According to ML-r²SCAN, Ra2Nb6ZnO18 [P-1, no. 2] has an electron effective mass of 2.8 electron masses.
According to ML-r2SCAN+U, CrNb3(PO4)6 [R3, no. 146] has an electron effective mass of 6.2 electron masses.